Output of a DFT surrogate for known or invented materials.

Crystal	Space group	System	Method	Remark	Result
CaFe4Si6	I-42m	-	ML-r2SCAN meta-GGA	-	best-axis ρλ 288 ×10⁻¹⁶ Ω m²
InAl(BO3)2	R-3	-	ML-r2SCAN meta-GGA	-	band strength A of the most intense IR absorption 5140 km/mol
alpha-pentalithium aluminate	-	Cl_O center, defect formation energy minimized over growth conditions	ML-r²SCAN with HSE06 band edges	further charges may be stable	formation energy in the -1 charge state with the Fermi level at the valence band maximum 9.13 eV
Gd7Zr2NbAl9Ni7	Pnma	-	ML-r2SCAN meta-GGA	-	vibrational contribution to the free energy at 600 K -150 meV/atom
Cs2Tl3PuO6	C2/m	-	ML-r²SCAN shifted to the HSE06 gap + spin-orbit coupling	-	photon energy at which the direct absorption coefficient reaches 1 μm⁻¹ 2.43 eV
Sr11Ca4B7N17	P2_12_12_1	-	ML-r2SCAN meta-GGA	-	heat capacity per unit mass at constant volume and 298 K 0.512 kJ/(kg K)
cesium sodium tin oxide (CsNaSnO3)	Cmcm	-	ML-r²SCAN shifted to the HSE06 gap	-	refractive index along the c axis at 589 nm 1.84
Nb (110)/Li2O (111)	-	-	ML-r²SCAN+rVV10	-	metal–substrate distance 2.54 Å